rhombohedral RhCuS2 in R-3m, rhombohedral
functional: ML-r²SCAN
me*: 0.36 mₑ

fcc Pt(111) on top of hexagonal KSnAs(10-10)
functional: ML-r2SCAN+rVV10 with HSE06 band edges
remark: this method failed a lab check
Ec − EF at the interface: 0.92 eV

Si0.45La0.43Y0.12O1.386N0.226 glass
functional: an ML model of a learned potential
density: 4.77 g/cm³

Ge7H7BrAuS in P212121
functional: ML-r2SCAN+rVV10
effective mass (holes): 1.60 mₑ

orthorhombic InOF(011)/cubic CaSe(100) junction
functional: ML-r2SCAN+rVV10 with HSE06 band edges
ΔEv (InOF relative to CaSe): -2.68 eV

orthorhombic Pt4Ti3Si4 in Immm, orthorhombic
functional: ML-PBEsol + SOC
bulk resistivity at room temperature: 96 μΩ-cm

NbSe2/single-layer phosphorene junction
functional: ML-r2SCAN+rVV10
unrelaxed interfacial cleavage energy: 0.31 J/m²

tetragonal AuMg2BaSb in I4mm, tetragonal
functional: ML-r²SCAN
formation energy from the elements: -0.81 eV/atom

amorphous Bi69B23Mg8 oxynitride with 46% N
functional: ML-r2SCAN+rVV10
remark: a learned potential made the glass
Young's modulus E: 49.8 GPa

triclinic ZnSiB3C3N in P1, triclinic, temperature: 300
functional: ML-r²SCAN
average lattice thermal conductivity κL at 300 K without isotope scattering (Boltzmann transport equation, r2SCAN): 68 W m⁻¹ K⁻¹

cubic GeTe(100)/tetragonal CuInS2(110) junction
functional: ML-r2SCAN+rVV10
remark: this method failed a lab check
ideal work of separation (W_sep): 0.55 J/m²

La8Rh3Ir2 in C2/m
functional: ML-r²SCAN
predicted Eg: 0.00 eV

98SiO2–2Ta2O5 glass (mol%)
functional: ML-r²SCAN
remark: a learned potential made the glass
formation energy: -2.92 eV/atom

triclinic SnRhF6 in P-1, triclinic
functional: ML-r²SCAN
me*: 2.23 mₑ

WC/ZnO(10-10)
functional: ML-r2SCAN with HSE06 band edges
remark: this method failed a lab check
Ec − EF at the interface: -0.03 eV

orthorhombic GaNdCaO4 in Pna21, orthorhombic
functional: ML-r2SCAN, over all directions
me*: 0.53 mₑ